Q: What does ML-r²SCAN+rVV10 give for CuHg2InS4 in I-42m?
A: The atomisation energy per atom is 2.97 eV atom⁻¹.